{"formula": "MgIn/CdTe(001) metal-semiconductor junction", "xc": "ML-r²SCAN", "interface energy per unit area [J/m^2]": -0.15}
{"formula": "V₃Ge/AlN(000-1) metal-semiconductor junction", "xc": "ML-r²SCAN", "interface energy per unit area [J/m^2]": 2.39}